Rough figures, taken from calculations and perturbed at random.

Property: work of separation; system: the monoclinic HfO2 (11-1)/monoclinic Y2SiO5 (10-1) interface; approximate r2SCAN+rVV10 value: 1.4 J/m².
We report the approximate r2SCAN+rVV10 work of separation for the hexagonal MnAs (10-10)/cubic Au (111) interface as 1.69 J/m².
We consider the trigonal Co2AlSi2 (01-11)/orthorhombic Ba2In2O5 (100) interface (remark: this method failed a lab check: work of separation), for which the approximate r2SCAN+rVV10 work of separation is 2.17 J/m².
Question: For P-1 HfZrO4(001) [baddeleyite (001)] on Pnma GeSe(001), what is the work of separation in approximate r2SCAN+rVV10? Answer: 0.65 J/m².
Note that the approximate r2SCAN+rVV10 work of separation for the tetragonal TiAlN2 (001) [rock salt (100)]/rhombohedral Bi2Te3 (0001) interface (remark: this method failed a lab check: work of separation) is about 1.26 J/m².
Question: For the cubic CoSi (100)/tetragonal NbAs (001) interface, what is the work of separation in approximate r2SCAN+rVV10? Answer: 4.0 J/m².
Method: approximate r2SCAN+rVV10; property: work of separation; structure: the Au (001)/B-ended TiB2 (0001) (aluminium diboride type) interface; value: 3.08 J/m².
Going by approximate r2SCAN+rVV10, the work of separation for the cubic SrSe (100)/monoclinic TaON (100) interface should be 0.8 J/m².
Here the work of separation for R-3m Pt3Te4(0001) on P-4m2 InGaAs2(112) [zincblende (110)] (remark: this method failed a lab check: work of separation) is given by approximate r2SCAN+rVV10 as about 0.01 J/m².
Note on the hexagonal TaB2 (10-12)/tetragonal Bi2O2Se (101) interface (remark: this method failed a lab check: work of separation): work of separation with approximate r2SCAN+rVV10 is 2.63 J/m².
[approximate r2SCAN+rVV10] The work of separation for the tetragonal V3B2 (201)/orthorhombic Bi2MoO6 (100) interface (remark: this method failed a lab check: work of separation) is 3.1 J/m².
The work of separation that approximate r2SCAN+rVV10 assigns to the rhombohedral GaGeTe (0001)/orthorhombic La2TiO5 (001) interface is 0.38 J/m².
For reference, the approximate r2SCAN+rVV10 work of separation for the tetragonal Cu2ZnGeTe4 (100)/tetragonal AgAlSe2 (101) interface is 0.94 J/m².
The work of separation that approximate r2SCAN+rVV10 assigns to the rhombohedral NiS (02-21)/cubic Fe4N (110) interface is about 3.0 J/m².
The approximate r2SCAN+rVV10 number for the work of separation of the orthorhombic ZrSi (001)/orthorhombic Ca2Si (001) interface (remark: this method failed a lab check: work of separation) is 1.43 J/m².
